Predictions of a model fitted to DFT for known or invented materials (not first-principles results)

| crystal | method | density [g/cm³] |
|---|---|---|
| amorphous La57Al36Ta7 oxide | an ML model of a learned potential | 5.42 |